{"formula": "Cu2InAlTe4", "sg": "I-4", "case": "(210) surface, from the bulk band edges", "xc": "ML-HSE06 hybrid DFT", "ionization energy [eV]": 5.26}
{"formula": "(100)-oriented Na11LuGeCl4O7 surface", "sg": "Pnma", "case": "from the bulk band edges", "xc": "ML-r2SCAN meta-GGA", "ionization energy [eV]": 4.32}
{"formula": "MgV2O6", "sg": "Pbcn", "case": "(010) surface, from the bulk band edges", "xc": "ML-r2SCAN meta-GGA", "ionization energy [eV]": 8.51}
{"formula": "CsDyCdSe3 (cesium dysprosium cadmium selenide)", "sg": "Cmcm", "case": "(111) slab, from the bulk band edges", "xc": "ML-HSE06 hybrid DFT", "remark": "4f levels left out", "ionization energy [eV]": 5.18}
{"formula": "(110)-oriented Ca2P2O7 surface", "sg": "C2/m", "case": "from the bulk band edges", "xc": "ML-r2SCAN meta-GGA", "ionization energy [eV]": 6.71}
{"formula": "ScCrOS2", "sg": "Pnma", "case": "(100) surface, from the bulk band edges", "xc": "ML-HSE06 hybrid DFT", "ionization energy [eV]": 6.22}
{"formula": "FeF3", "sg": "R-3c", "case": "(10-11) surface, from the bulk band edges", "xc": "ML-r2SCAN meta-GGA", "ionization energy [eV]": 10.96}
{"formula": "(10-14)-oriented MgTe4(AsO4)6 surface", "sg": "R-3", "case": "from the bulk band edges", "xc": "ML-r2SCAN meta-GGA", "ionization energy [eV]": 7.07}
{"formula": "AgTaS3 (silver tantalum sulfide)", "sg": "P-1", "case": "(011) slab, from the bulk band edges", "xc": "ML-HSE06 hybrid DFT", "ionization energy [eV]": 6.08}
{"formula": "(100)-oriented GdAlV3InO9 surface", "sg": "P1", "case": "from the bulk band edges", "xc": "ML-r2SCAN meta-GGA", "ionization energy [eV]": 4.10}
{"formula": "(101)-oriented Ba10Sb4SeSO2 surface", "sg": "C2/m", "case": "from the bulk band edges", "xc": "ML-HSE06 hybrid DFT", "ionization energy [eV]": 3.00}
{"formula": "Cs4KTl3Br8 (cesium potassium thallium bromide)", "sg": "R-3m", "case": "(0001) slab, from the bulk band edges", "xc": "ML-r2SCAN+rVV10", "ionization energy [eV]": 5.33}